All results below come from a machine-learned surrogate that estimates what the named method would give; none is a calculation or measurement. Some random noise has been added.

For a system consisting of a single Na interstitial at the interface of Si(110) with an overlayer of LaGe (remark: an idealized interface), the ML-r2SCAN segregation energy (energy change on moving the dopant from inside the semiconductor to its most stable interface site) is -1.1 eV.
[ML-HSE06] The attachment energy (one extra neutral interstitial joining a neutral cluster, positive if bound) for the dopant-decorated vacancy In3V in silicon with a single Na interstitial attached is about 1.2 eV.
Next is a dopant-vacancy complex of composition SnNV in germanium, where ML-HSE06 puts the total binding energy (neutral cluster relative to all its separate neutral parts, positive if bound) at 2.7 eV.
Result for one Re atom in place of a host In atom adjacent to the P vacancy in zinc-blende InP, ML-HSE06 level, neutral binding energy (referenced to the two isolated neutral defects, positive if pairing is favoured): 0.1 eV.
